Learned estimates of DFT results for real and hypothetical materials (not first-principles results).

Ba3CdFe2Sb2O12 [P-3m1], at 300 K
functional: ML-r2SCAN+U
lattice contribution to thermal conductivity in the isotopically pure limit: 3.5 W/m-K

P2Sr [P21/c, #14]
functional: ML-r2SCAN meta-GGA
optical dielectric constant calculated with r2SCAN: 8.4